The neutral nickel vacancy (VNi) in NiTiCl5 in C2/c, No. 15 (Ni-rich limit) was studied in ML-r2SCAN+U, where its formation energy equals 2.07 eV.

Cu3AlS4 in Cmmm, No. 65 was studied in ML-PBEsol, where its phonon-limited resistivity at 300 K equals 35.1 μΩ cm.

Within ML-r2SCAN+rVV10 with HSE06 band edges, the Cd (0001)–CaF2 (110) interface is found to have an electron barrier of 4.03 eV.

Within an ML model of a dielectric-dependent hybrid + spin-orbit coupling, the β-Al1.25In0.25Ga0.5O3/β-AlIn0.25Ga0.75O3 interface, pseudomorphic on β-Ga2O3(010) (remark: this method failed a lab check) is found to have a hole barrier from the first layer into the second of -0.06 eV.

Within ML-r2SCAN+rVV10, Na2MgCl4 in Pbam (remark: without LO-TO splitting) is found to have a highest zone-center phonon of 320 cm⁻¹.

La4Sn2NF in Pmn21 was studied in ML-r2SCAN, where its plasma frequency equals 1.15 eV.

Within ML-r2SCAN, a (10-11) slab of Co9SiNi2N8 in P63/mcm, No. 193 is found to have a work function of 4.91 eV.

a-Al17.4W8.4Hf7.7O66.6 was studied in ML-r2SCAN+rVV10 (remark: a learned potential made the glass), where its density equals 5.71 g/cm³.

Within ML-r2SCAN+rVV10 with HSE06 band edges, Cu3Al (001) [Pmmn] deposited on Th3P4 (100) [I-43d] (remark: this method failed a lab check) is found to have an electron barrier of -0.15 eV.

A (20-23) slab of beta-Zr2N2S was studied in ML-r2SCAN, where its ionization energy equals 5.06 eV.

Within ML-r2SCAN+rVV10, a (100) slab of Pt2SnSe6 in C2/m, No. 12 (from the bulk band edges) is found to have an ionization energy of 5.66 eV.

Within ML-r2SCAN, BaMg2TeO6 in R-3, No. 148 is found to have a formation energy of -2.37 eV per atom.

Within ML-RPBE, a (210) slab of SrMg4Pd2 in P42/mnm, No. 136 is found to have an adsorption energy of OH by RPBE of -1.65 eV.

Within ML-r2SCAN+rVV10, amorphous tin-arsenic-tellurium-selenium (11 at.% Sn, 15 at.% As, 7 at.% Te and 67 at.% Se) (remark: a learned potential made the glass) is found to have a Young's modulus of 15.7 GPa.

A (0001) slab of Pa5Ge3 in P63/mcm, No. 193 was studied in ML-r2SCAN+rVV10, where its surface energy equals 1.64 J/m².

The lanthanum vacancy (VLa) in BaLaO3 in P21/c, No. 14 was studied in ML-r2SCAN with HSE06 band edges (remark: further charges may be stable), where its transition level above valence band (+1/0) equals 1.00 eV.

Within ML-r2SCAN, La2Au2Ge3 in Cmcm is found to have a phonon-limited resistivity at 300 K of 84 μΩ cm.

the Si0.84375Ge0.15625/Si0.09375Ge0.8125Sn0.09375 interface, pseudomorphic on Si0.5Ge0.5(001) was studied in ML-HSE06 + spin-orbit coupling (remark: this method failed a lab check), where its electron barrier from the first layer into the second equals 0.45 eV.

Within ML-r2SCAN, amorphous In42Ge31Zn27 oxide (remark: a learned potential made the glass) is found to have a static dielectric constant of 13.0.

crystalline TiHfN2 on amorphous HfSiO4 with 7 O/nm² between them was studied in ML-r2SCAN (remark: a learned potential made the glass; this method failed a lab check), where its effective work function equals 5.27 eV.

La in hcp Co at 600 K was studied in ML-r2SCAN, where its free energy of segregation to grain boundaries equals -1.81 eV.

LiAs3O8 in Ia-3, No. 206 was studied in ML-HSE06, where its formation energy equals -1.24 eV per atom.

V3B7O13I in F-43c, No. 219 was studied in ML-r2SCAN+U, where its shear modulus equals 112 GPa.

Within ML-r2SCAN+rVV10, amorphous Ge81Ti19 oxide (remark: a learned potential made the glass) is found to have a density of 3.61 g/cm³.